Pd(001) in contact with Sr-terminated orthorhombic perovskite-structured SrHfO3(101) by ML-r2SCAN+rVV10 with HSE06 band edges → electron barrier 3.11 eV
tetragonal AgHg2AlTe4 (#121), Ag vacancy by ML-hybrid DFT (HSE06) (remark: further charges may be stable) → transition level above valence band (0/-1) 0.02 eV
Th3P4-type Th3As4 by ML-r2SCAN+rVV10 → hole mass 0.70 m_e
tetragonal ScBa3Ti8 (#119) by ML-DFT (r2SCAN) → formation energy 0.25 eV/atom
YCu (Cmcm), (110) surface by ML-DFT (r2SCAN) → work function 2.92 eV
BaSi6 on CdTe(001) by ML-DFT (r2SCAN) → interface energy -0.92 J/m²
orthorhombic C2H4N6O (#34) by ML-r2SCAN+rVV10 → hole mass 8.1 m_e
Sn(100) in contact with bixbyite-structured Y2O3(110) by ML-r2SCAN+rVV10 with HSE06 band edges → electron barrier 2.09 eV
orthorhombic Th3SnC (#63) by ML-DFT (r2SCAN) → phonon-limited resistivity at 300 K 64 μΩ cm
W(110) in contact with calcium hexaboride-structured LaB6(111) by ML-r2SCAN+rVV10 (remark: this method failed a lab check) → work of separation 3.27 J/m²
hexagonal ErNi6Si4 (#187), (10-11)-oriented surface by ML-DFT (r2SCAN) → work function 3.95 eV
orthorhombic ZrSnS3 (#62) by ML-HSE06+D3 → static dielectric constant 23.9
a-Si–B–Zn–P–O (16.4 at.% Si, 7.5 at.% B, 6.1 at.% Zn, 5.7 at.% P and 64.3 at.% O) by ML-r2SCAN+rVV10 (remark: a learned potential made the glass) → formation energy -2.59 eV/atom
InHf4Sn2C3 (R-3m), (0001) surface by ML-DFT (r2SCAN) → surface energy 0.58 J/m2
rhombohedral K4ThHgCl4F6 (#166) by ML-hybrid DFT (HSE06) → predicted band gap 4.47 eV
tetragonal NaLi3I4 (#121), (110)-oriented surface by ML-DFT (r2SCAN) → surface energy 0.16 J/m2